Rough figures, taken from calculations and perturbed at random

Task: estimate the approximate DFT-HSE06 result for a Mg substitutional on Hf adjacent to a Nb substitutional on Hf in monoclinic HfO2 (P2_1/c, no. 14).
Answer: pair binding energy for Mg_Hf^{-2} + Nb_Hf^{+1} -> (Mg_Hf-Nb_Hf)^{-1} (> 0 is attractive) 0.75 eV

Q: What does approximate DFT-HSE06 give for a F substitutional on O adjacent to a missing Si atom in alpha-quartz SiO2?
A: The transition level ε(0/-1) measured from the VBM is 3.42 eV.